Surrogate-model predictions for known or invented materials.

A V_S^0 center in LaDy3S6 (P21/m, no. 11) (S-rich) was studied in ML-HSE06+D3, where its formation energy E_f equals 3.6 eV. Within ML-DFT-r2SCAN, a V_O^0 center in C24H24MnN2O8 (P-1, no. 2) (O-rich) is found to have a formation energy E_f of 3.4 eV. A V_Al^0 center in Al3C (P3, no. 143) (Al-rich) was studied in ML-DFT-r2SCAN, where its formation energy E_f equals 0.8 eV. A V_As^0 center in Y4AsSe3 (I4/mmm, no. 139) (As-rich) was studied in ML-DFT-r2SCAN, where its formation energy E_f equals 4.0 eV. A neutral Ge vacancy in GeSi4Cl2 (P-3m1) (Ge-rich) was studied in ML-DFT-r2SCAN, where its formation energy E_f equals 3.0 eV. A V_Ti^0 center in Ti5Al5Zn2Ga8 (Immm, no. 71) (Ti-rich) was studied in ML-DFT-r2SCAN, where its formation energy E_f equals 1.9 eV. A V_P^0 center in MnFe(PO4)2 (Pmn21, no. 31) (P-rich) was studied in ML-r²SCAN+U, where its formation energy E_f equals 11.1 eV. A V_Au^0 center in AuGa3O5 (P21, no. 4) (Au-rich) was studied in ML-r²SCAN+rVV10, where its formation energy E_f equals 0.3 eV. Within ML-DFT-r2SCAN, a neutral C vacancy in HfAl8C7 (R-3m) (C-rich) is found to have a formation energy E_f of 0.7 eV. Within ML-DFT-r2SCAN, a V_K^0 center in KHf8C2N8 (P2/m, no. 10) (K-rich) is found to have a formation energy E_f of 1.0 eV. Within ML-r²SCAN+rVV10, a V_O^0 center in RbBaTiTaO6 (F-43m, no. 216) (O-rich) is found to have a formation energy E_f of 5.7 eV. Within ML-DFT-r2SCAN, a neutral Ba vacancy in BaOs2B2 (Fddd) (Ba-rich) is found to have a formation energy E_f of 3.1 eV. A neutral N vacancy in YWN2 (Pnma) (N-rich) was studied in ML-DFT-r2SCAN, where its formation energy E_f equals 2.5 eV. A V_Na^0 center in NaAu (P63/mmc, no. 194) (Na-rich) was studied in ML-r²SCAN+rVV10, where its formation energy E_f equals 1.3 eV. Within ML-r²SCAN+rVV10, a V_Ag^0 center in AgAlTeS (I212121, no. 24) (Ag-rich) is found to have a formation energy E_f of 0.7 eV. Within ML-DFT-r2SCAN, a V_La^0 center in LaPtBN (P4/nmm, no. 129) (La-rich) is found to have a formation energy E_f of 3.8 eV. Within ML-DFT-r2SCAN, a neutral Cd vacancy in Ag3BiCd2O6 (C2/m) (Cd-rich) is found to have a formation energy E_f of 5.0 eV. Within ML-DFT-r2SCAN, a V_Pt^0 center in Ca3Pt4ZnAl6 (Immm, no. 71) (Pt-rich) is found to have a formation energy E_f of 3.0 eV. A V_S^0 center in Ga2SiS5 (Imm2, no. 44) (S-rich) was studied in ML-r²SCAN+rVV10, where its formation energy E_f equals 1.5 eV. A neutral Rh vacancy in ScRhIrSi2 (I-4m2) (Rh-rich) was studied in ML-DFT-r2SCAN, where its formation energy E_f equals 2.5 eV. A V_N^0 center in AlSi3N5 (P63, no. 173) (N-rich) was studied in ML-DFT-r2SCAN, where its formation energy E_f equals 5.0 eV. Within ML-r²SCAN+rVV10, a V_Te^0 center in K5LaAc4Te10 (I41/a, no. 88) (Te-rich) is found to have a formation energy E_f of 4.5 eV. A neutral Mn vacancy in Mn3ThSc3 (R3m) (Mn-rich) was studied in ML-DFT-r2SCAN, where its formation energy E_f equals 1.1 eV. A V_O^0 center in LaGaO3 (P-62c, no. 190) (O-rich) was studied in ML-DFT-r2SCAN, where its formation energy E_f equals 4.9 eV. A V_S^0 center in Ag2ZnGeTe2S2 (C2, no. 5) (S-rich) was studied in ML-DFT-r2SCAN, where its formation energy E_f equals 1.8 eV. A V_Ni^0 center in FeCo4Ni4 (P-3m1, no. 164) (Ni-rich) was studied in ML-DFT-r2SCAN, where its formation energy E_f equals 1.6 eV. Within ML-DFT-r2SCAN, a V_Rh^0 center in RhPt3 (P4/mmm, no. 123) (Rh-rich) is found to have a formation energy E_f of 0.8 eV. A V_Zn^0 center in ZnSe (P3221, no. 154) (Zn-rich) was studied in ML-r²SCAN+rVV10, where its formation energy E_f equals 2.7 eV. Within ML-r²SCAN+rVV10, a V_Cu^0 center in CuMoCr4Te8 (F-43m, no. 216) (Cu-rich) is found to have a formation energy E_f of 0.4 eV. Within ML-r²SCAN+rVV10, a V_Mg^0 center in Ca2MgS3 (P63mc, no. 186) (Mg-rich) is found to have a formation energy E_f of 5.6 eV. Within ML-r²SCAN+rVV10, a V_Ag^0 center in CsAg2Cl3 (Cmcm, no. 63) (Ag-rich) is found to have a formation energy E_f of 0.9 eV. Within ML-DFT-r2SCAN, a V_Y^0 center in YPdZn (P-62m, no. 189) (Y-rich) is found to have a formation energy E_f of 3.1 eV.